A machine-learned model estimated all of the following values to approximate the stated functional; they are not calculations or measurements. Some random noise has been added.

The predicted E_bind (> 0 is attractive) for neutral defects for the Mn_Al–Ru_Al center in aluminum arsenide, using estimated HSE06, is 1.1 eV.
Note on a pair made of Ta in an interstitial position and a vanadium-for-Si substitution in 4H-SiC (P6₃mc): association energy for neutral pair from neutral constituents (energy cost of separating the pair) with estimated HSE06 is 2.4 eV.
Here the E_bind (positive = bound) for neutral defects for Cr_i–H_i in ZrSiO4 (I41/amd) is given by estimated HSE06 as 0.8 eV.
For reference, the estimated HSE06 binding energy (positive if they attract) (between neutral defects) for the Hf–Te complex (Hf$_{i}$–Te$_{N}$) in beta-Si$_{3}$N$_{4}$ is -0.6 eV.
Note that the estimated HSE06 neutral complex binding energy for a pair of adjacent defects in 1L tungsten diselenide comprising one nitrogen atom in place of a host Se atom and one copper atom adsorbed on the sheet is 2.15 eV.
